Estimates, from a fitted model

Columns: ML-estimated band-gap energy [electron volts]; ML-estimated Vickers hardness [HV]; ML-estimated coefficient of thermal conductivity [W/(cm K)]; ML-estimated volume per atom [Å³/atom]
Ca3Hf2ZrO9 | 5.63 980 0.031 12.81
Mo2CoSbO8 | 2.04 506 0.020 13.36
TiCu3Te3 | 0.48 316 0.014 22.5
FeBrO (P4/nmm) | 2.30 320 0.069 18.45
CaLu3Br11 | 5.34 86 0.008 32.8
CuI2 | 1.48 81 0.015 32.1
Mo0.976In0.024S2 | 1.79 551 0.61 17.78
AgCuS4 | 1.32 228 0.034 18.37